Machine-learning estimates:

MnCrTeO₆ [P2₁2₁2, orthorhombic] by ML-r²SCAN+U+rVV10 → vibrational free energy (298 K) 51 meV/atom
CaSc₂TiO₆ [P2₁/c, monoclinic] by ML-r2SCAN → reflectance below the gap 0.133